compound, space group, method, result
Cs2Fe2Os2Se3S9, P312, ML-r²SCAN+U, hole effective mass mh* in the (001) plane 2.50 m₀
orthorhombic NbWNiIr, "Pmmm, no. 47", ML-r²SCAN, R(650 nm) 63.3 %